crystalline Nb3Pb–a-ZrO2 interface, with 2 interfacial O atoms per nm²; ML-r²SCAN (remark: a learned potential made the glass; this method failed a lab check); effective work function: 3.79 eV
Ti3Hf–a-Al2O3 interface, with 2 interfacial O atoms per nm²; ML-r²SCAN (remark: a learned potential made the glass; this method failed a lab check); effective work function: 3.67 eV
Ta3Ni on amorphous SiO2; ML-r²SCAN (remark: a learned potential made the glass; this method failed a lab check); effective work function: 4.10 eV
crystalline Nb3MoN4–a-SiO2 interface; ML-r²SCAN (remark: a learned potential made the glass; this method failed a lab check); effective work function: 3.76 eV
ZrRe on amorphous ZrO2; ML-r²SCAN (remark: a learned potential made the glass; this method failed a lab check); effective work function: 3.70 eV
crystalline Ta3ScNb4–a-Al2O3 interface; ML-r²SCAN (remark: a learned potential made the glass; this method failed a lab check); effective work function: 3.77 eV
In3Zr–a-SiO2 interface; ML-r²SCAN (remark: a learned potential made the glass; this method failed a lab check); effective work function: 4.13 eV
Fe3Cu–a-HfO2 interface, with 7 interfacial O atoms per nm²; ML-r²SCAN (remark: a learned potential made the glass; this method failed a lab check); effective work function: 4.97 eV
V3Tc–a-SiO2 interface; ML-r²SCAN (remark: a learned potential made the glass; this method failed a lab check); effective work function: 3.99 eV
Pb3Sn on amorphous HfO2; ML-r²SCAN (remark: a learned potential made the glass; this method failed a lab check); effective work function: 4.17 eV
Al3Mn on amorphous ZrO2; ML-r²SCAN (remark: a learned potential made the glass; this method failed a lab check); effective work function: 3.61 eV
largely disordered AlHf on amorphous ZrO2 with 2 O/nm² between them; ML-r²SCAN (remark: a learned potential made the glass; this method failed a lab check); effective work function: 3.61 eV
crystalline Nb3TaC4 on amorphous HfO2 with 7 O/nm² between them; ML-r²SCAN (remark: a learned potential made the glass; this method failed a lab check); effective work function: 4.17 eV
Ca3Pd–a-HfO2 interface; ML-r²SCAN (remark: a learned potential made the glass; this method failed a lab check); effective work function: 3.25 eV
crystalline W3VC4–a-Al2O3 interface; ML-r²SCAN (remark: a learned potential made the glass; this method failed a lab check); effective work function: 4.24 eV
crystalline Sr3Cr on amorphous HfO2 with 7 O/nm² between them; ML-r²SCAN (remark: a learned potential made the glass; this method failed a lab check); effective work function: 3.36 eV
Bi3Lu–a-SiO2 interface; ML-r²SCAN (remark: a learned potential made the glass; this method failed a lab check); effective work function: 3.93 eV
Pt3Ru on amorphous HfO2; ML-r²SCAN (remark: a learned potential made the glass; this method failed a lab check); effective work function: 4.97 eV
BaCo–a-ZrO2 interface, with 7 interfacial O atoms per nm²; ML-r²SCAN (remark: a learned potential made the glass; this method failed a lab check); effective work function: 3.54 eV
CrTa on amorphous ZrO2; ML-r²SCAN (remark: a learned potential made the glass; this method failed a lab check); effective work function: 3.96 eV
V3Mg on amorphous HfO2 with 7 O/nm² between them; ML-r²SCAN (remark: a learned potential made the glass; this method failed a lab check); effective work function: 3.54 eV
crystalline AgTi–a-HfO2 interface; ML-r²SCAN (remark: a learned potential made the glass; this method failed a lab check); effective work function: 3.68 eV
Ru3Ca on amorphous Al2O3; ML-r²SCAN (remark: a learned potential made the glass; this method failed a lab check); effective work function: 3.36 eV
crystalline AuPt–a-Al2O3 interface; ML-r²SCAN (remark: a learned potential made the glass; this method failed a lab check); effective work function: 5.50 eV
crystalline Mo3ZrC4–a-SiO2 interface; ML-r²SCAN (remark: a learned potential made the glass; this method failed a lab check); effective work function: 4.05 eV
largely disordered Ag3Ru–a-ZrO2 interface, with 7 interfacial O atoms per nm²; ML-r²SCAN (remark: a learned potential made the glass; this method failed a lab check); effective work function: 5.78 eV
largely disordered MgZn–a-HfSiO4 interface; ML-r²SCAN (remark: a learned potential made the glass; this method failed a lab check); effective work function: 3.71 eV
Tc3Rh on amorphous HfO2; ML-r²SCAN (remark: a learned potential made the glass; this method failed a lab check); effective work function: 4.22 eV
CoTi–a-HfO2 interface, with 7 interfacial O atoms per nm²; ML-r²SCAN (remark: a learned potential made the glass; this method failed a lab check); effective work function: 3.88 eV
NiZn–a-HfO2 interface; ML-r²SCAN (remark: a learned potential made the glass; this method failed a lab check); effective work function: 3.85 eV
crystalline TaPtN2–a-Al2O3 interface, with 4.5 interfacial O atoms per nm²; ML-r²SCAN (remark: a learned potential made the glass; this method failed a lab check); effective work function: 5.19 eV
CaSr on amorphous ZrO2; ML-r²SCAN (remark: a learned potential made the glass; this method failed a lab check); effective work function: 3.50 eV